According to ML-r2SCAN+rVV10, Cs4KCuSb2 in R-3m has a mean electron mass of 0.276 m_e.
At the ML-DFT-r2SCAN level, Ba6Sr2MgIn6N12 in Pm-3m shows a mean electron mass of 0.253 m_e.